crystal  symmetry  system  functional  remark  ionization potential (IP) [eV]
(0001)-oriented Ag2 O16 S3 Te1 Tl2 surface  R-3m  -  ML-r²SCAN+U  -  6.22
(010)-oriented Bi1 Te3 Tm1 surface  P2<sub>1</sub>/m  -  ML-r2SCAN  4f levels left out  5.40
(111)-oriented N2 Rb1 V1 surface  Fd-3m  -  ML-r2SCAN  -  2.72
(100)-oriented Cr6 O20 Ra1 Rb2 W3 surface  P2<sub>1</sub>/c  -  ML-r2SCAN  -  2.52
(112)-oriented Hg1 Se2 Sr1 surface  I4/mcm  -  ML-r²SCAN+rVV10  -  5.31
(10-10)-oriented B1 Mg3 N3 surface  P6<sub>3</sub>/m  -  ML-r2SCAN  -  4.08
SrInLu2GeN5  Cc  (010) surface  ML-r2SCAN  -  3.69
(10-14)-oriented Cs4 H5 Rb1 surface  R-3m  -  ML-r²SCAN+rVV10  -  3.21
RbGdAl4CSe6  F-43m  (110) surface  ML-r²SCAN+rVV10  -  5.37
ScGaTeO6  R-3m  (0001) surface  ML-r2SCAN  -  8.05
(111)-oriented O3 Sc2 surface  Ia-3  -  ML-r2SCAN  -  6.35
(8-3-52)-oriented Bi1 Cr1 La2 O6 surface  R-3  -  ML-r²SCAN+U+rVV10  -  4.56
(21-31)-oriented Ca1 Hf1 O6 W1 surface  P-31c  -  ML-r²SCAN+U  -  7.35
(01-1)-oriented C<sub>13</sub>H<sub>9</sub>IN<sub>2</sub>O<sub>6</sub> surface  P-1  -  ML-r2SCAN  -  6.00
(011)-oriented Be1 O3 Si1 surface  P-1  -  ML-r2SCAN  -  8.10
(10-12)-oriented H6 Li1 Rb2 Rh1 surface  P-3m1  -  ML-r2SCAN  -  4.24
Be3ZnSe4  P3m1  (11-20) surface  ML-r²SCAN+rVV10  -  6.06
(10-12)-oriented Al1 Cu1 P2 S6 surface  P-31c  -  ML-r²SCAN+rVV10  -  5.77
Be2SiS4  I-42m  (101) surface  ML-r2SCAN  -  6.72
Ba2SrCa2Si2N6  C2/c  (100) surface  ML-r2SCAN  -  1.78
(110)-oriented O12 Si3 Sr2 Th2 surface  P2<sub>1</sub>3  -  ML-r2SCAN  -  5.61
(010)-oriented Ag1 Bi1 Sr1 Te3 surface  P2<sub>1</sub>/m  -  ML-r²SCAN+rVV10  -  4.66
(110)-oriented α-LiAlSi<sub>2</sub>O<sub>6</sub> surface  -  -  ML-r²SCAN+rVV10  -  7.95
(001)-oriented O3 Zn1 Zr1 surface  P4/nmm  -  ML-r2SCAN  -  6.53
(001)-oriented B3 Ba1 H1 N4 surface  Pnma  -  ML-r²SCAN+rVV10  -  3.72
(113)-oriented Ag1 La2 Li1 O2 S2 surface  P-4m2  -  ML-r2SCAN  -  4.41
(100)-oriented Ge1 Pt5 Sn4 Ta4 surface  I-4  -  ML-r2SCAN  -  4.38
(01-1)-oriented Ba1 Ca2 Ge3 O9 surface  P-1  -  ML-r2SCAN  -  6.47
(1-11)-oriented H<sub>36</sub>WC<sub>30</sub>SN<sub>4</sub>O<sub>4</sub> surface  P-1  -  ML-r²SCAN+rVV10  -  4.54
SrClF  P4/nmm  (001) surface  ML-r2SCAN  -  8.10
(100)-oriented Ca1 F6 Mg1 Zn1 surface  P4<sub>2</sub>nm  -  ML-r2SCAN  -  8.75
(01-12)-oriented Ca1 O2 Sr1 surface  R-3m  -  ML-r²SCAN+rVV10  -  3.74